Approximate values: calculated results with some random noise added.

Result for the chlorine–vacancy pair moving on the sulfur sublattice in bulk 2H-molybdenum disulphide (1+ charge state) (remark: In r2SCAN, at the highest saddle, a mostly empty level lies below the host's valence edge, so the defect may not quite hold this charge there), approximate r²SCAN level, energy at the top of the highest solute-atom jump: about 2.73 eV.
We report the approximate r²SCAN energy at the top of the highest solute-atom jump for the tungsten–vacancy pair moving on the ruthenium sublattice in hcp ruthenium metal as about 1.8 eV.
[approximate HSE] The energy at the top of the highest solute-atom jump for the germanium–vacancy pair moving on the indium sublattice in zinc blende indium(III) phosphide (2- charge state) is 2.90 eV.
For the energy at the top of the highest solute-atom jump of the titanium–vacancy pair moving on the germanium sublattice in rutile germania (4- charge state), approximate r²SCAN yields 3.90 eV.
Approximate r²SCAN energy at the top of the highest solute-atom jump for the tin–vacancy pair moving on the titanium sublattice in rutile titania (4- charge state): about 2.21 eV.
Turning to the fluorine–vacancy pair moving on the oxygen sublattice in corundum aluminum oxide (1+ charge state) (remark: At the highest saddle the closed shell isn't the lowest electronic state), the approximate HSE energy at the top of the highest solute-atom jump amounts to 4.28 eV.
The energy at the top of the highest solute-atom jump for the carbon–vacancy pair moving on the nitrogen sublattice in rock salt titanium mononitride, according to approximate r²SCAN, is about 4.74 eV.
System: the fluorine–vacancy pair moving on the oxygen sublattice in wurtzite beryllia (3+ charge state) (remark: The guest and the vacancy have formal charges of one sign, so they may repel, and be kept together only by the definition); functional: approximate HSE; energy at the top of the highest solute-atom jump: about 1.34 eV.
[approximate r²SCAN] The energy at the top of the highest solute-atom jump for the zinc–vacancy pair moving on the aluminum sublattice in zinc blende aluminum arsenide (4- charge state) (remark: The guest and the vacancy have formal charges of one sign, so they may repel, and be kept together only by the definition) is about 1.43 eV.
Checked the approximate HSE energy at the top of the highest solute-atom jump for Se migration by the vacancy mechanism in ZnTe (F-43m, zinc-blende, on Te's site, paired with a vacancy of Te, charge +2) and got about 1.7 eV.
Evaluating the energy at the top of the highest solute-atom jump for the carbon–vacancy pair moving on the oxygen sublattice in polar orthorhombic hafnia (neutral charge state) with approximate r²SCAN gives about 1.67 eV.
Based on approximate r²SCAN, the energy at the top of the highest solute-atom jump for the selenium–vacancy pair moving on the tellurium sublattice in zinc blende ZnTe (neutral charge state) is estimated at about 1.76 eV.
Next is the tin–vacancy pair moving on the germanium sublattice in rutile germania (4- charge state), where approximate HSE puts the energy at the top of the highest solute-atom jump at about 3.49 eV.
At the approximate HSE level, the energy at the top of the highest solute-atom jump for the sulfur–vacancy pair moving on the oxygen sublattice in polar orthorhombic hafnia (2+ charge state) is about 0.03 eV.
Density functional theory with approximate r²SCAN puts the energy at the top of the highest solute-atom jump for the silver–vacancy pair moving on the nickel sublattice in fluorite-type nickel disilicide (remark: In r2SCAN the search met a form with two or more host atoms on other elements' sites, 3.2 eV under the path's top) at about 3.7 eV.
